# Machine-learning estimates for known or invented materials (not first-principles results)

According to ML-DFT (r2SCAN), amorphous Mo53Fe47 (remark: a learned potential made the glass; the modulus is about 15% above a fully relaxed glass's) has an E of 154 GPa.
At the ML-r2SCAN+rVV10 level, amorphous Zn0.72Si0.15W0.13O1.41 (remark: a learned potential made the glass) shows an E of 76 GPa.
At the ML-DFT (r2SCAN) level, amorphous Fe0.51Co0.22B0.27 (remark: a learned potential made the glass; the modulus is about 15% above a fully relaxed glass's) shows an E of 194 GPa.
At the ML-r2SCAN+rVV10 level, amorphous Mg0.85Te0.15O1.15 (remark: a learned potential made the glass) shows an E of 109 GPa.
According to ML-r2SCAN+rVV10, amorphous Hf0.54Zr0.23Y0.17W0.06O1.975 (remark: a learned potential made the glass) has an E of 131 GPa.
At the ML-r2SCAN+rVV10 level, amorphous In0.8Hf0.13Sn0.07O1.6 (remark: a learned potential made the glass) shows an E of 114 GPa.
At the ML-r2SCAN+rVV10 level, amorphous Cr0.14B0.77N0.09 (mass density 2.372 g cm⁻³) (remark: a learned potential made the glass) shows an E of 299 GPa.
According to ML-r2SCAN+rVV10, amorphous Si0.15As0.05Te0.8 (remark: a learned potential made the glass) has an E of 17.4 GPa.
According to ML-r2SCAN+rVV10, amorphous Ti0.4Si0.32Nb0.28O2.14 (remark: a learned potential made the glass) has an E of 77 GPa.
According to ML-r2SCAN+rVV10, amorphous Mg0.58Si0.28C0.14 (mass density 2.961 g cm⁻³) (remark: a learned potential made the glass) has an E of 123 GPa.
At the ML-DFT (r2SCAN) level, amorphous Mg48W52 (remark: a learned potential made the glass; the modulus is about 15% above a fully relaxed glass's) shows an E of 94 GPa.
At the ML-r2SCAN+rVV10 level, amorphous Zn0.37In0.29Sn0.24Ga0.1O1.435 (remark: a learned potential made the glass) shows an E of 109 GPa.
At the ML-r2SCAN+rVV10 level, amorphous hafnium silicon oxynitride (Si/(Hf+Si) = 0.3, N/(N+O) = 0.44) (remark: a learned potential made the glass) shows an E of 154 GPa.
According to ML-r2SCAN+rVV10, amorphous Hf0.58Nb0.17Si0.14Y0.11O2.03 (remark: a learned potential made the glass) has an E of 119 GPa.
According to ML-r2SCAN+rVV10, amorphous Si47P30B23 oxide (remark: a learned potential made the glass) has an E of 51.9 GPa.
According to ML-r2SCAN+rVV10, amorphous Ti50W30Ta20 oxide (remark: a learned potential made the glass) has an E of 73 GPa.